## monoclinic In₂PdPt₇S₂ [C2]
ML-r2SCAN results
Im ε_inter at ħω = 1 eV: 39.4

## orthorhombic YMnB₄ [Pbam]
ML-r2SCAN results
Im ε_inter at ħω = 1 eV: 22.9

## trigonal YAcCo₂Ge₂ [P3̄m1]
ML-r2SCAN results
Im ε_inter at ħω = 1 eV: 32.2

## orthorhombic Ba₂LaIn₃ [Cmmm]
ML-r2SCAN results
Im ε_inter at ħω = 1 eV: 32.3

## ScBCu2Sn2 [P-3m1]
ML-r2SCAN results
Im ε_inter at ħω = 1 eV: 32.5

## monoclinic ordered Zr₀.₂₅Ti₀.₇₅Si [Pm]
ML-r2SCAN results
Im ε_inter at ħω = 1 eV: 40.2

## tetragonal ZrCoZn₅ [P4/mmm]
ML-r2SCAN results
Im ε_inter at ħω = 1 eV: 32.2

## hexagonal Hf₂₉TiP₂N₂₉ [P6̄]
ML-r2SCAN results
Im ε_inter at ħω = 1 eV: 45.4

## monoclinic Mg₂Pd₄Pt₃ [C2/m]
ML-r2SCAN results
Im ε_inter at ħω = 1 eV: 50.5

## La2MgBe4Al4Si3Pd4 [R-3m]
ML-r2SCAN results
Im ε_inter at ħω = 1 eV: 20.4

## SbCuAl3 [I-4m2]
ML-r2SCAN results
Im ε_inter at ħω = 1 eV: 29.0

## monoclinic Ca₃ZrTi₆Ni₄Pt₂ [Cm]
ML-r2SCAN results
Im ε_inter at ħω = 1 eV: 34.0

## trigonal Li₃YSnPt [P3̄m1]
ML-r2SCAN results
Im ε_inter at ħω = 1 eV: 25.4

## TiCoRhAl [F-43m]
ML-r2SCAN results
Im ε_inter at ħω = 1 eV: 17.8

## tetragonal Al₃Co₄ [I4/mmm]
ML-r2SCAN results
Im ε_inter at ħω = 1 eV: 20.8

## hexagonal Hf₇Mg₅Fe₈Rh₄ [P6̄m2]
ML-r2SCAN results
Im ε_inter at ħω = 1 eV: 43.6

## rhombohedral CaAg₄MoIn₂ [R3̄m]
ML-r2SCAN results
Im ε_inter at ħω = 1 eV: 25.8

## Sc6Rh5Si [Immm]
ML-r2SCAN results
Im ε_inter at ħω = 1 eV: 40.4

## hexagonal Hf₃Ir₂AuAl₃ [P6̄2m]
ML-r2SCAN results
Im ε_inter at ħω = 1 eV: 27.4

## rhombohedral Bi₃P [R3m]
ML-r2SCAN+rVV10 results
Im ε_inter at ħω = 1 eV: 53.3

## tetragonal Lu₄CoB₁₃ [P4/mnc]
ML-r2SCAN results
Im ε_inter at ħω = 1 eV: 26.6

## tetragonal YPt₆Zn [P4/mmm]
ML-r2SCAN results
Im ε_inter at ħω = 1 eV: 38.1

## cubic Ba₂NiPaO₆ [Fm3̄m]
ML-r2SCAN+U results
Im ε_inter at ħω = 1 eV: 3.58

## trigonal MgIn₂FeGa [P3m1]
ML-r2SCAN results
Im ε_inter at ħω = 1 eV: 31.7